Output of a DFT surrogate (not first-principles results)

When non-crystalline (La2O3)0.401(SiO2)0.54(Bi2O3)0.058 is calculated with ML-r²SCAN+rVV10 (remark: a learned potential made the glass), the modulus of elasticity in tension is 74 GPa. When non-crystalline (La2O3)0.248(ZrO2)0.372(Sc2O3)0.131(HfO2)0.248 is calculated with ML-r²SCAN+rVV10 (remark: a learned potential made the glass), the modulus of elasticity in tension is 113 GPa. When amorphous Fe73B21Si6 is calculated with ML-r²SCAN (remark: a learned potential made the glass; the modulus is about 15% above a fully relaxed glass's), the modulus of elasticity in tension is 181 GPa. We ran ML-r²SCAN+rVV10 on non-crystalline P68C32 (at.%, density 1.971 g/cm³) (remark: a learned potential made the glass) and found that its modulus of elasticity in tension is 80 GPa. When amorphous Zr67Zn26Al7 oxide is calculated with ML-r²SCAN+rVV10 (remark: a learned potential made the glass), the modulus of elasticity in tension is 130 GPa. We ran ML-r²SCAN+rVV10 on amorphous Ni41Ba37Mg22 oxide (remark: a learned potential made the glass) and found that its modulus of elasticity in tension is 56 GPa. We ran ML-r²SCAN+rVV10 on non-crystalline In13Te11Se76 (at.%) (remark: a learned potential made the glass) and found that its modulus of elasticity in tension is 19 GPa. We ran ML-r²SCAN+rVV10 on non-crystalline Ge10Sb52Te38 (at.%) (remark: a learned potential made the glass) and found that its modulus of elasticity in tension is 26 GPa.